Surrogate-model predictions

Compound & Method & Remark & Work of separation W$_{sep}$ [J/m^2] \\
\hline
bismuth(01-12) (R-3m)/sodium peroxide (10-10) (P-62m) & ML-r2SCAN+rVV10 & this method failed a lab check: work of separation & 0.58 \\
indium(101)/hafnium oxide (001) (baddeleyite type) & ML-r2SCAN+rVV10 & this method failed a lab check: a work of adhesion's change between two substrates & 0.66 \\